Estimated by a model fitted to DFT

bismuth oxide (010) (P2₁/c) with a copper(111) (Fm-3m) overlayer
functional: ML-predicted r²SCAN+rVV10
remark: this method failed a lab check: work of separation
work of separation: 0.7 J/m²